We used a machine-learned model to estimate what the named method would give for every value below; these are not calculations or measurements. Some random noise has been added.

The predicted best-site segregation energy (interface minus semiconductor interior) for an extra Zr atom between lattice sites placed at the MoAl5-on-germanium(111) interface (remark: an idealized interface), using ML-estimated r²SCAN, is -2.3 eV.
The minimum segregation energy (interface minus semiconductor interior, at the most favourable site) obtained with ML-estimated r²SCAN for an extra Hf atom between lattice sites at the interface of silicon(001) with an overlayer of Sc2Pt (remark: an idealized interface) is about -3.12 eV.
For a single Al interstitial at the germanium(110) face beneath a layer of ScGa3 (remark: an idealized interface), we find the ML-estimated r²SCAN segregation energy (final minus initial energy as the dopant leaves the semiconductor interior for the best interface site) to be about -2.1 eV.
For Sn occupying one Si site at the boundary between silicon(110) and a film of trimolybdenum silicide (remark: an idealized interface), we find the ML-estimated r²SCAN segregation energy (dopant energy at the best interface site minus that inside the semiconductor) to be -0.75 eV.
Q: What is the ML-estimated r²SCAN energy of segregation (dopant at the optimal interface site minus dopant in the semiconductor) for Sn at a site normally held by Ge located at the germanium(001)/hafnium disilicide boundary (remark: an idealized interface)? A: -0.2 eV.
Going by ML-estimated r²SCAN, the segregation energy (energy change on moving the dopant from inside the semiconductor to its most stable interface site) for the Pd2Ge/SiGe(001) interface with the N interstitial (remark: an idealized interface) should be -2.1 eV.
For a system consisting of substitutional Ga on the Si site where titanium monoboride meets silicon(110) (remark: an idealized interface), the ML-estimated r²SCAN segregation energy (final minus initial energy as the dopant leaves the semiconductor interior for the best interface site) is -0.9 eV.
The entry for a single Te atom replacing Si placed at the iridium-on-silicon(111) interface (remark: an idealized interface) records the ML-estimated r²SCAN segregation energy (final minus initial energy as the dopant leaves the semiconductor interior for the best interface site) as -1.8 eV.
